Formula & Space group & Method & mh [m_e] \\
\hline
molybdenum nitride trichloride (MoNCl3) & P-1, triclinic & ML-r2SCAN+rVV10 & 6.8 \\
Cd4Cr3O9 & Cc & ML-r2SCAN+U & 6.2 \\
dittmarite-type NH4MnPO4·H2O & - & ML-r2SCAN+U+rVV10 & 11.0 \\
Ba2CaHfTh2N6 & Cc & ML-r²SCAN & 1.32 \\